Learned estimates of DFT results (not calculations)

Bi2Sr2O2Se3 (#12), Li replacing Sr | ML-r²SCAN with HSE06 band edges (remark: further charges may be stable) | (0/−1) defect level above the top of the valence band 0.00 eV